1. HfKSe2F (space group P21/m, no. 11), V_K: ML-DD-RSH-CAM (remark: further charges may be stable) transition level above valence band (0/-1) 0.5 eV
2. Ru3MgH (space group Pm-3m, no. 221): ML-DFT-r2SCAN estimated band gap 0.0 eV